# A fitted model's guesses for real and hypothetical materials (not calculations)

ML-r2SCAN+rVV10 with HSE06 band edges gives Sr(111)/paratellurite-type TeO2(100) a Schottky barrier Φn of 1.5 eV.

ML-r2SCAN+rVV10 with HSE06 band edges predicts that Ir(111)/wolframite-type MgWO4(010) has a Schottky barrier Φn of 1.1 eV.

ML-r2SCAN+rVV10 with HSE06 band edges gives Ni(001)/Ga2O3(11−20) (corundum type) a Schottky barrier Φn of 0.9 eV.

ML-r2SCAN+rVV10 with HSE06 band edges predicts that RuAl(110) on CaMoO4(001) (scheelite structure) has a Schottky barrier Φn of 0.7 eV.

ML-r2SCAN+rVV10 with HSE06 band edges predicts that Hf(0001)/scheelite-type CaMoO4(001) has a Schottky barrier Φn of 0.5 eV.

ML-r2SCAN+rVV10 with HSE06 band edges gives Re(0001)/Al-terminated γ-LiAlO2-type LiAlO2(101) a Schottky barrier Φn of 3.2 eV.

ML-r2SCAN+rVV10 with HSE06 band edges predicts that NiAl(110)/orthorhombic perovskite-type LaGaO3(010) has a Schottky barrier Φn of 2.4 eV.

ML-r2SCAN+rVV10 with HSE06 band edges predicts that Pd(001) on SnO(001) (litharge structure) has a Schottky barrier Φn of 0.0 eV.

ML-r2SCAN+rVV10 with HSE06 band edges predicts that Ni(111) on YAlO3(001) (orthorhombic perovskite structure) has a Schottky barrier Φn of 3.5 eV.

ML-r2SCAN+rVV10 with HSE06 band edges predicts that Ga(010)/HfO2(001) (tetragonal zirconia type) has a Schottky barrier Φn of 1.6 eV.

ML-r2SCAN+rVV10 with HSE06 band edges gives Zn(0001)/litharge-type PbO(001) a Schottky barrier Φn of 0.9 eV.

ML-r2SCAN+rVV10 with HSE06 band edges gives Al(001)/orthorhombic perovskite-type CaTiO3(001) a Schottky barrier Φn of 0.0 eV.

ML-r2SCAN+rVV10 with HSE06 band edges gives Al(001)/B-type pentoxide-type Nb2O5(111) a Schottky barrier Φn of 0.3 eV.

ML-r2SCAN+rVV10 with HSE06 band edges gives La(111) on SiO2(110) (rutile structure) a Schottky barrier Φn of 2.9 eV.

ML-r2SCAN+rVV10 with HSE06 band edges gives Be(0001)/ZrO2(101) (tetragonal zirconia type) a Schottky barrier Φn of 1.6 eV.

ML-r2SCAN+rVV10 with HSE06 band edges gives TiAl(101)/SiO2(0001) (quartz type) a Schottky barrier Φn of 2.3 eV.